These calculated values have been blurred a little, so none is exact.

Method: approximate HSE06 + spin-orbit coupling; property: Ev(In0.5Ga0.5As0.5625Sb0.4375) - Ev(InAs); structure: the In0.5Ga0.5As0.5625Sb0.4375/InAs heterojunction, (110) orientation, at the in-plane lattice constant of InAs; value: 0.3 eV.
Result for the In0.25Ga0.75As0.8125P0.1875/Ga0.8125In0.1875As heterojunction, (110) orientation, at the in-plane lattice constant of GaAs, approximate HSE06 + spin-orbit coupling level, Ev(In0.25Ga0.75As0.8125P0.1875) - Ev(In0.1875Ga0.8125As): about -0.22 eV.
The short answer is that the approximate HSE06 transition level ε(0/+1) measured from the VBM for the complex formed by a C interstitial and S at a substitutional site (C_i–S_Si) in silicon (remark: S_Si–C_i(0) can rearrange into a lower defect; S_Si–C_i(0) has rearranged away from the named sites; S_Si–C_i can rearrange into a lower defect) is -0.1 eV.
As for the complex formed by Zr on the Al site and N on the O site (Zr_Al–N_O) in alpha-alumina (R-3c) (remark: N_O–Zr_Al(+4) may not be converged; the host may rearrange around N_O–Zr_Al(+4)), the transition level ε(+2/+4) measured down from the CBM with approximate HSE06 comes out at about 7.53 eV.
The approximate r2SCAN functional places the Arrhenius activation energy for diffusion for diffusion of Ru-site W via Ru vacancies in ruthenium at 5.76 eV.
Modelling migration of the Hf interstitial in titanium dioxide (I4_1/amd, anatase, q=+4) with approximate HSE06, one finds that the migration barrier for 3D percolation is about 1.84 eV.
Evaluating the energy of the lowest-lying structure found with net charge -2 and pair distance 4.03 Å, referenced to the closest pair for the complex formed by an In vacancy and F on the O site (V_In–F_O) in bixbyite indium oxide (Ia-3) with approximate r2SCAN gives 0.95 eV.
Approximate HSE06 puts the energy of segregation from the silicon interior to the interface for Ge on (001) Si with Al substitution for either Ge or Si at the interface (1.69×10¹⁴/cm²) at -0.64 eV.
Next is the complex formed by an In vacancy and W on the In site (V_In–W_In) in bixbyite indium oxide (remark: the host may rearrange around W_In–v_In(+3)), where approximate HSE06 puts the metastable transition level ε(+2/+3) measured down from the CBM at 1.8 eV.
Approximate r2SCAN | a substitutional Sn impurity (Al or In site) at the In0.5Al0.5As/InP(001) interface (0.72×10¹⁴/cm²) | E_seg (relative to bulk InP) | about -0.15 eV
The value we adopt for the approximate r2SCAN E(Si site, 1st atomic layer of Si) − E(main interface site) of Pb_Si at the GaP/Si(001) heterointerface (1.69×10¹⁴/cm²) is 0.00 eV.
The approximate PBE0 data give the E_bind (Mg_Si[-2] + V_N[+1] → (Mg_Si-V_N)[-1], positive if bound) for the complex formed by a N vacancy and Mg on the Si site (V_N–Mg_Si) in β-silicon nitride as 3.2 eV.
The predicted Ev(Al0.875Ga0.125Sb) - Ev(In0.1875Ga0.8125Sb) for the Ga0.125Al0.875Sb/Ga0.8125In0.1875Sb heterojunction, (001) orientation, at the in-plane lattice constant of InP0.5625Sb0.4375, using approximate HSE06 + spin-orbit coupling, is about -0.45 eV.
[approximate r2SCAN] The migration barrier in the (0 0 1) plane for migration of the Mn interstitial in boron nitride (P6_3/mmc, hexagonal, q=+2, unpaired electrons: 5) is 0.44 eV.
The approximate r2SCAN functional places the Eb(sol–vac) (attraction positive) for diffusion of Ir-site Mg via Ir vacancies in iridium at -0.13 eV.
